# Approximate values from a learned model for known or invented materials

[ML-HSE06 with spin–orbit coupling] In0.25Al0.3125Ga0.4375As0.6875Sb0.3125/In0.0625Al0.5Ga0.4375As0.375Sb0.625 interface, coherently strained to (110)-oriented InP (remark: this method failed a lab check): valence-band offset (In0.25Al0.3125Ga0.4375As0.6875Sb0.3125 minus In0.0625Al0.5Ga0.4375As0.375Sb0.625) = -0.19 eV
[ML-HSE06 with spin–orbit coupling] GaAsP (37.5% P)/SiGe (90.625% Ge) interface, coherently strained to (001)-oriented GaAs0.875P0.125 (remark: this method failed a lab check): valence-band offset (GaAs0.625P0.375 minus Si0.09375Ge0.90625) = -0.65 eV
[ML-HSE06 with spin–orbit coupling] InGaAs (50% In)/InGaP (87.5% In) interface, coherently strained to (001)-oriented GaSb (remark: this method failed a lab check): valence-band offset (In0.5Ga0.5As minus In0.875Ga0.125P) = 0.33 eV
[ML-HSE06 with spin–orbit coupling] In0.4375Ga0.5625As0.375Sb0.625/In0.1875Al0.6875Ga0.125P interface, coherently strained to (001)-oriented GaAs (remark: this method failed a lab check): valence-band offset (In0.4375Ga0.5625As0.375Sb0.625 minus In0.1875Al0.6875Ga0.125P) = 1.71 eV
[ML-HSE06 with spin–orbit coupling] InGaAs (68.75% In)/InAlAs (18.75% In) interface, coherently strained to (001)-oriented In0.625Ga0.375As (remark: this method failed a lab check): valence-band offset (In0.6875Ga0.3125As minus In0.1875Al0.8125As) = 0.32 eV
[ML-HSE06 with spin–orbit coupling] InGaSb (31.25% In)/InAs interface, coherently strained to (001)-oriented InAs0.8125Sb0.1875 (remark: this method failed a lab check): valence-band offset (In0.3125Ga0.6875Sb minus InAs) = 0.59 eV
[ML-HSE06 with spin–orbit coupling] In0.25Ga0.75As0.6875P0.3125/In0.5625Al0.4375As0.75Sb0.25 interface, coherently strained to (001)-oriented GaAs (remark: this method failed a lab check): valence-band offset (In0.25Ga0.75As0.6875P0.3125 minus In0.5625Al0.4375As0.75Sb0.25) = -0.46 eV
[ML-HSE06 with spin–orbit coupling] GaN/In0.0625Al0.5Ga0.4375N on GaN(10−10) (remark: this method failed a lab check): valence-band offset (GaN minus In0.0625Al0.5Ga0.4375N) = 0.25 eV
[ML-HSE06 with spin–orbit coupling] GaAs0.3125P0.6875/In0.3125Al0.6875As on GaP(001) (remark: this method failed a lab check): valence-band offset (GaAs0.3125P0.6875 minus In0.3125Al0.6875As) = -0.20 eV
[ML-HSE06 with spin–orbit coupling] AlAsSb (25% Sb)/Al0.75Ga0.25As0.1875Sb0.8125 interface, coherently strained to (001)-oriented In0.4375Ga0.5625As (remark: this method failed a lab check): valence-band offset (AlAs0.75Sb0.25 minus Al0.75Ga0.25As0.1875Sb0.8125) = -0.67 eV
[ML-HSE06 with spin–orbit coupling] AlAs0.875Sb0.125/In0.125Al0.75Ga0.125As0.875P0.125 on InP(001) (remark: this method failed a lab check): valence-band offset (AlAs0.875Sb0.125 minus In0.125Al0.75Ga0.125As0.875P0.125) = 0.06 eV
[ML-HSE06 with spin–orbit coupling] ZnSTe (50% Te)/In0.125Al0.875As0.75P0.25 interface, coherently strained to (001)-oriented GaAs (remark: this method failed a lab check): valence-band offset (ZnS0.5Te0.5 minus In0.125Al0.875As0.75P0.25) = 0.12 eV
[ML-HSE06 with spin–orbit coupling] InAlP (50% In)/In0.1875Ga0.8125As0.5625Sb0.4375 interface, coherently strained to (001)-oriented In0.8125Al0.1875P (remark: this method failed a lab check): valence-band offset (In0.5Al0.5P minus In0.1875Ga0.8125As0.5625Sb0.4375) = -1.13 eV
[ML-HSE06 with spin–orbit coupling] GaSb/Zn0.0625Cd0.9375Se on InAs(001) (remark: this method failed a lab check): valence-band offset (GaSb minus Zn0.0625Cd0.9375Se) = 1.44 eV
[ML-HSE06 with spin–orbit coupling] In0.0625Ga0.9375Sb/GaAs0.25Sb0.75 on GaSb(001) (remark: this method failed a lab check): valence-band offset (In0.0625Ga0.9375Sb minus GaAs0.25Sb0.75) = 0.05 eV
[ML-HSE06 with spin–orbit coupling] In0.8125Al0.125Ga0.0625As/InP interface, coherently strained to (110)-oriented InP (remark: this method failed a lab check): valence-band offset (In0.8125Al0.125Ga0.0625As minus InP) = 0.51 eV